Machine-learning estimates for materials that may not exist (not first-principles results).

Compound & Symmetry & Theory & Elastic stiffness constant C44 [GPa] \\
\hline
AuPtY & P-6m2 & ML-r2SCAN meta-GGA & 21.3 \\
Hf3Al & Pm-3n & ML-r2SCAN meta-GGA & 58.6 \\
PtCoCa2N & P4/mmm & ML-r2SCAN meta-GGA & 36.5 \\
Yb6P2Au & Cmcm & ML-r2SCAN meta-GGA & 30.6 \\
CeScSi3Rh4O & Cm & ML-r2SCAN meta-GGA & 75.2 \\
RuBi4Cl2 & Pmc21 & ML-r²SCAN+rVV10 & 8.7 \\
YbRhNi4 & Pmma & ML-r2SCAN meta-GGA & 74.8 \\
In3Au2AgMg2Ca & Amm2 & ML-r2SCAN meta-GGA & 26.4 \\
Y2CaTe4 & P2/m & ML-r²SCAN+rVV10 & 23.7 \\
Bi3Y13O24 & R3m & ML-r2SCAN meta-GGA & 48.9 \\
Co9NdSi2 & I41/amd & ML-r2SCAN meta-GGA & 67.8 \\
Rh4Ce3Si4 & I-43m & ML-r2SCAN meta-GGA & 50.5 \\
LaGaN2O8 & P-3 & ML-r2SCAN meta-GGA & 43.7 \\
RhRuYGe2 & I-4m2 & ML-r2SCAN meta-GGA & 68.6 \\
Lu12InGaSe10 & P-1 & ML-r2SCAN meta-GGA & 55.9 \\
Hg4CuCe6Te7 & C2/m & ML-r²SCAN+rVV10 & 21.6 \\